# Estimates from a network trained on simulations

[ML-r²SCAN] Bi₂InCa₆S₁₄ (P3): min. plasma freq. = 0.5 eV